Machine-learning estimates, not calculations

{"compound": "YIr₂ (111) on top of MgSe₂ (100)", "method": "ML-r²SCAN+rVV10", "remark": "this method failed a lab check: work of separation", "work of separation [J/m²]": 3.18}
{"compound": "Ga (111) on top of PdHg (110)", "method": "ML-r²SCAN+rVV10", "work of separation [J/m²]": 1.97}
{"compound": "NdHg (100) on top of Cu₂CdSnS₄ (001)", "method": "ML-r²SCAN+rVV10", "remark": "this method failed a lab check: work of separation", "work of separation [J/m²]": 3.15}
{"compound": "ScPt (111) on top of Ni₂B (211)", "method": "ML-r²SCAN+rVV10", "work of separation [J/m²]": 3.3}
{"compound": "I4/mcm W2B(211) on I4/mcm Mo5Si3(110)", "method": "ML-r²SCAN+rVV10", "work of separation [J/m²]": 4.88}
{"compound": "PtF₄ (100) on top of SrMnO₃ (111)", "method": "ML-r²SCAN+rVV10", "work of separation [J/m²]": 2.36}
{"compound": "YGe (010) on top of TbHg (110)", "method": "ML-r²SCAN+rVV10", "work of separation [J/m²]": 1.96}
{"compound": "YP (100) on top of Pt (100)", "method": "ML-r²SCAN+rVV10", "work of separation [J/m²]": 3.27}
{"compound": "I4/mcm Zr2Ni(101) on Fddd TiGe2(010)", "method": "ML-r²SCAN+rVV10", "work of separation [J/m²]": 3.09}
{"compound": "P63/mmc Ti2InN(10-10) on Fm-3m RbCl(100)", "method": "ML-r²SCAN+rVV10", "remark": "this method failed a lab check: work of separation", "work of separation [J/m²]": 0.18}
{"compound": "MnIr (101) on top of BaSiO₃ (001)", "method": "ML-r²SCAN+rVV10", "remark": "this method failed a lab check: work of separation", "work of separation [J/m²]": 1.09}
{"compound": "Zr (0001) on top of Nb₃Au (100)", "method": "ML-r²SCAN+rVV10", "work of separation [J/m²]": 3.95}
{"compound": "P42/mnm MoO2(001) on I41md NbAs(001)", "method": "ML-r²SCAN+rVV10", "work of separation [J/m²]": 3.91}
{"compound": "Li (110)/TiO₂ (101) (anatase type)", "method": "ML-r²SCAN+rVV10", "remark": "this method failed a lab check: a work of adhesion's change between two substrates", "work of separation [J/m²]": 2.12}
{"compound": "FePt (101) on top of TeO₃ (01-12)", "method": "ML-r²SCAN+rVV10", "remark": "this method failed a lab check: work of separation", "work of separation [J/m²]": 2.45}
{"compound": "CsBr (110) on top of KNdTe₂ (10-11)", "method": "ML-r²SCAN+rVV10", "work of separation [J/m²]": 0.3}
{"compound": "Sr (0001) on top of NiSb (10-11)", "method": "ML-r²SCAN+rVV10", "work of separation [J/m²]": 2.02}
{"compound": "tetragonal MoO₂ (101) on top of BaMoO₃ (111)", "method": "ML-r²SCAN+rVV10", "work of separation [J/m²]": 3.11}
{"compound": "I4mm Pb2ZrTiO6(100) [perovskite (110)] on F-43m ZnSe(110)", "method": "ML-r²SCAN+rVV10", "work of separation [J/m²]": 0.81}
{"compound": "Re (0001) on top of LaRh (001)", "method": "ML-r²SCAN+rVV10", "work of separation [J/m²]": 2.96}
{"compound": "V₃Si (110) on top of TiW (110) [bcc (110)]", "method": "ML-r²SCAN+rVV10", "work of separation [J/m²]": 5.16}
{"compound": "body-centered cubic W (100) on top of TmAu (100)", "method": "ML-r²SCAN+rVV10", "work of separation [J/m²]": 3.72}
{"compound": "BaPd (010) on top of CrO₂ (101)", "method": "ML-r²SCAN+rVV10", "work of separation [J/m²]": 2.28}
{"compound": "P4/mmm TaRu(110) on P-3m1 ZrSe2(0001)", "method": "ML-r²SCAN+rVV10", "remark": "this method failed a lab check: work of separation", "work of separation [J/m²]": 1.6}